# Predictions of a model fitted to DFT (not simulated directly)

tetragonal Nb$_{21}$S$_{8}$ (110) contact on orthorhombic SrZrO$_{3}$ (001), lattice match 4
functional: ML-r2SCAN+rVV10 with HSE06 band edges
remark: this method failed a lab check
Schottky barrier to the conduction band: 0.92 eV